The following values are all machine-learning estimates of the named functional's results, rather than calculations or measurements. Some random noise has been added.

System: fluorine at a site normally held by S adjacent to an extra sodium atom on the monolayer in ML WS2; functional: ML-DFT-HSE06; binding energy (drop in energy from two distant neutral defects to one neutral pair): 1.4 eV.
If you need the binding energy Eb (positive means attraction) for neutral defects for a defect pair of a B interstitial and a Cl interstitial in monoclinic ZrO2, ML-DFT-HSE06 gives 4.25 eV.
The binding energy Eb (neutral defects, isolated defects minus complex) obtained with ML-DFT-HSE06 for H on P's site next to interstitial Au in zinc-blende GaP (F-43m) is 2.8 eV.
Using ML-DFT-HSE06, we find that the binding energy (positive if they attract) (between neutral defects) for the Sb_O–Tiᵢ complex in θ-aluminum(III) oxide is 4.1 eV.
In ML-DFT-HSE06, the binding energy (positive if they attract) (between neutral defects) associated with a lanthanum–hydrogen defect pair (La_Y–H_i) in cubic yttria (No. 206) is 1.3 eV.
The ML-DFT-HSE06 data give the binding energy (neutral pair from neutral constituents, energy cost of separating the pair) for an interstitial ruthenium atom paired with a substitutional bromine impurity at the sulfur site in 2H-molybdenum disulfide as -0.19 eV.
The ML-DFT-HSE06 prediction for the pair binding strength (energy by which the neutral pair lies below its separate neutral constituents) of the V_W defect and copper at a site normally held by W side by side in ML WSe2 is about 0.8 eV.
We report the ML-DFT-HSE06 defect-defect binding energy for sulfur substituting for Se and a single hydrogen adatom side by side in ML WSe2 (remark: all defects neutral) as 0.5 eV.
The binding energy (positive if they attract) (between neutral defects) for As_S-Mn_W in tungstenite (tungsten disulphide) (P63/mmc, #194), according to ML-DFT-HSE06, is 0.9 eV.
With exchange and correlation described by ML-DFT-HSE06, the binding energy (positive if they attract) (between neutral defects) for the Ge-S pair (Ge_Zn–S_i) in cubic ZnTe is about 2.20 eV.
The table lists the ML-DFT-HSE06 E$_{bind}$ (energy released on pairing) for neutral defects for a nearest-neighbor Ba$_{Zn}$–Te$_{S}$ pair in zinc-blende ZnS as about 0.29 eV.
Based on ML-DFT-HSE06, the Eb (positive = bound) for neutral defects for H substituting for O next to Sr substituting for Al in corundum (alumina) is estimated at about 2.1 eV.
Property: Eb for neutral pair from neutral constituents (energy cost of separating the pair); system: V_O–Cl_O in rutile TiO2; ML-DFT-HSE06 value: 0.4 eV.
We consider a pair made of the gold interstitial and substitutional vanadium in diamond (C), for which the ML-DFT-HSE06 E_b for neutral defects (energy released on pairing) is 6.5 eV.
Modelling the Cu_i–O_i center in zinc blende BAs with ML-DFT-HSE06, one finds that the association energy for neutral pair from neutral constituents (positive means attraction) is about 0.9 eV.
